Estimates, from a fitted model

Columns: ML-estimated thermal conductivity λ [W/m·K]; ML-estimated melting point [K]; ML-estimated highest zone-center phonon frequency [cm⁻¹]
YCoSb is 2.4, 1668, 228
Ag0.85Na0.15Cl is 0.37, 674, 195
MgP1.8V0.2H16O10 is 1.8, 547, 3187
Bi4Os intermetallic is 2.0, 832, 153
NaEuI4 (sodium europium iodide) is 0.76, 770, 164
SmHS is 3.6, 1821, 853
Nb3Tl10AgTe14 is 0.36, 864, 206
Ba3Hf2Se7 is 0.71, 1747, 247